Source of all values: a machine-learned model estimating the named method's output, not calculations or measurements. Some random noise has been added.

For a complex of Se occupying one Ge site and the S_i defect at nearest-neighbour separation in SiGe, ordered as zinc blende (the real alloy is random), the ML-HSE06 pair binding strength (energy by which the neutral pair lies below its separate neutral constituents) is about 1.6 eV.
For the defect-pair binding energy (all species neutral, positive for attraction) for a single Zn interstitial in the first coordination shell of the B-on-Ge substitution in SiGe, the ML-HSE06 value is 1.34 eV.
ML-HSE06 puts the binding energy (neutral pair relative to its separate neutral parts, positive if bound) for the Sc_Ge substitutional defect directly beside a single W interstitial in SiGe at about 1.7 eV.
For the nearest-neighbour pair of one B atom in place of a host Ge atom and one Cr atom in place of a host Ge atom in SiGe, ML-HSE06 gives the binding energy (cost of moving the two defects far apart, all species neutral) as 0.0 eV.
For reference, the ML-HSE06 interstitial trapping energy for interstitial Al bound to the dopant-decorated vacancy Be4V in Ge (remark: all defects neutral) is about 3.0 eV.
System: a cluster of three Al substituted next to a vacancy in germanium after capturing the W_i defect (remark: all defects neutral); functional: ML-HSE06; interstitial trapping energy: 3.2 eV.
Note on a defect pair in SiGe, ordered as zinc blende (the real alloy is random) with one Zn atom in an interstitial position next to an interstitial Zn atom: binding energy (separated minus paired, all defects neutral) with ML-HSE06 is about 0.49 eV.
The ML-HSE06 result for the neutral-interstitial binding energy of the vacancy-centred Mg3V cluster in silicon after capturing Ni at an interstitial site is 1.70 eV.
Estimated attachment energy (one extra neutral interstitial joining a neutral cluster, positive if bound) for a single F interstitial trapped by the dopant-decorated vacancy C4V in silicon (ML-HSE06): 1.6 eV.
The ML-HSE06 functional places the pairwise binding energy for a single Ga atom replacing Ge and a single Sr atom replacing Ge side by side in Ge (Fd-3m) (remark: all defects neutral) at 0.8 eV.
For a system consisting of a pair of adjacent defects in Ge (Fd-3m) comprising the Cr-on-Ge substitution and substitutional Ba on the Ge site, the ML-HSE06 binding energy (separated minus paired, all defects neutral) is 2.07 eV.
With exchange and correlation described by ML-HSE06, the binding energy of the added interstitial for one Pt atom in an interstitial position held at the vacancy-centred S2V cluster in Ge (Fd-3m) (remark: all defects neutral) is 2.7 eV.
Turning to the dopant-decorated vacancy N2C2V in germanium (remark: all defects neutral), the ML-HSE06 total cluster binding energy amounts to 4.3 eV.
